{"compound": "In0.4375Ga0.5625As0.9375Sb0.0625/Al0.75Ga0.25As0.25Sb0.75 interface, pseudomorphic on InP(001)", "method": "ML-HSE06 + spin-orbit coupling", "remark": "this method failed a lab check", "valence band offset ΔEv (positive if lower in the second layer) [eV]": -0.2}
{"compound": "InGaSb (In fraction 0.125)/AlGaSb (Al fraction 0.4375) interface, pseudomorphic on In0.875Al0.125As(110)", "method": "ML-HSE06 + spin-orbit coupling", "remark": "this method failed a lab check", "valence band offset ΔEv (positive if lower in the second layer) [eV]": 0.2}
{"compound": "Hg0.25Zn0.75S0.125Te0.875/ZnTe interface, pseudomorphic on InP(001)", "method": "ML-HSE06 + spin-orbit coupling", "remark": "this method failed a lab check", "valence band offset ΔEv (positive if lower in the second layer) [eV]": 0.1}
{"compound": "InP/In0.4375Al0.375Ga0.1875As interface, pseudomorphic on AlAs(001)", "method": "ML-HSE06 + spin-orbit coupling", "remark": "this method failed a lab check", "valence band offset ΔEv (positive if lower in the second layer) [eV]": -0.2}
{"compound": "AlGaAs (Al fraction 0.0625)/AlP interface, pseudomorphic on GaAs(110)", "method": "ML-HSE06 + spin-orbit coupling", "remark": "this method failed a lab check", "valence band offset ΔEv (positive if lower in the second layer) [eV]": 0.9}
{"compound": "Si0.90625Ge0.09375/Si0.28125Ge0.59375Sn0.125 on Si(001)", "method": "ML-HSE06 + spin-orbit coupling", "remark": "this method failed a lab check", "valence band offset ΔEv (positive if lower in the second layer) [eV]": -1.0}
{"compound": "Ge/GeSn (Sn fraction 0.03125) interface, pseudomorphic on ZnS0.625Te0.375(110)", "method": "ML-HSE06 + spin-orbit coupling", "remark": "this method failed a lab check", "valence band offset ΔEv (positive if lower in the second layer) [eV]": -0.1}
{"compound": "GaAs/Al0.375Ga0.625As0.875P0.125 interface, pseudomorphic on GaAs(110)", "method": "ML-HSE06 + spin-orbit coupling", "remark": "this method failed a lab check", "valence band offset ΔEv (positive if lower in the second layer) [eV]": 0.3}